Q: What does ML-r2SCAN give for a Co3Ga/Al2O3 gate stack (remark: a learned potential made the glass; this method failed a lab check)?
A: The effective workfunction Φ_eff is 4.25 eV.

Q: What does ML-r2SCAN give for a Tc/HfSiO4 gate stack (remark: a learned potential made the glass; this method failed a lab check)?
A: The effective workfunction Φ_eff is 4.33 eV.

Q: What does ML-r2SCAN give for a crystalline Rh3Ru/SiO2 gate stack (remark: a learned potential made the glass; this method failed a lab check)?
A: The effective workfunction Φ_eff is 4.82 eV.

Q: What does ML-r2SCAN give for a MoIr/Al2O3 gate stack (remark: a learned potential made the glass; this method failed a lab check)?
A: The effective workfunction Φ_eff is 4.41 eV.